ML estimates for known or invented materials (not first-principles results):

Formula  Space group  Functional  Hole effective mass [m₀]
NaMg6GaO8  P4/mmm  ML-r2SCAN  1.44
Rb7Cs5O6  Amm2  ML-r2SCAN+rVV10  4.2
Li5Ga5Si2Ge3S20  I-4  ML-r2SCAN  3.19
Ba2CoNbO6  I4/mmm  ML-r2SCAN+U  1.55
InTiSbO6  P-31c  ML-r2SCAN  4.1
BiZrSbO6  P-31c  ML-r2SCAN  0.63
SrBi(VO4)2  P-3  ML-r2SCAN  7.4
LaNb(AsO4)2(SO4)  Cc  ML-r2SCAN  6.4
C2H6CsNO4S2  P21/c  ML-r2SCAN+rVV10  18.1
TlCr3S3  P63/m  ML-r2SCAN  8.9
K2NaMoBr6  Fm-3m  ML-r2SCAN+U+rVV10  1.97
CuLaSnS4  Imma  ML-r2SCAN  1.21